Estimated by a model fitted to DFT

{"compound": "cubic C (carbon)", "space_group": "Fd-3m, no. 227", "system": "substitutional Pt neighboring substitutional Al", "method": "ML-predicted DFT-HSE06", "pairing energy (positive if bound) for Al_{C}⁻ + Pt_{C}⁰ → (Al_{C}-Pt_{C})⁻ [eV]": 0.83}